{"compound": "trigonal Li14AlZr6N14", "space_group": "P-3", "method": "ML-DFT-HSE06", "predicted Eg [eV]": 0.2}